Estimates for ideal, clean interfaces

orthorhombic Ag2SeO4 (001) on a rhombohedral B6As (01-12) substrate was studied in ML-estimated r2SCAN+rVV10, where its W_sep equals 3.3 J/m².

tetragonal NbAs (103) on a tetragonal InBi (001) substrate was studied in ML-estimated r2SCAN+rVV10, where its W_sep equals 0.71 J/m².

Within ML-estimated r2SCAN+rVV10, P6/mmm LaGa2(0001) on Pm-3m NdZn(111) is found to have a W_sep of 2.27 J/m².

P-3m1 Ta2C(10-10) on Cmc21 K2S3(110) was studied in ML-estimated r2SCAN+rVV10 (remark: this method failed a lab check: work of separation), where its W_sep equals 2.35 J/m².

P63/mmc Er(0001) on Fd-3m ZrMo2(110) was studied in ML-estimated r2SCAN+rVV10, where its W_sep equals 3.49 J/m².

Within ML-estimated r2SCAN+rVV10, TiO2 (112) (I4_1/amd) on a cubic CeO2 (110) substrate is found to have a W_sep of 0.65 J/m².

Within ML-estimated r2SCAN+rVV10, hexagonal NbSi2 (0001) on a cubic Fe (110) substrate is found to have a W_sep of 4.89 J/m².

Within ML-estimated r2SCAN+rVV10, Pbcn Mo2C(111) on P-31m Ta2N(10-10) is found to have a W_sep of 4.67 J/m².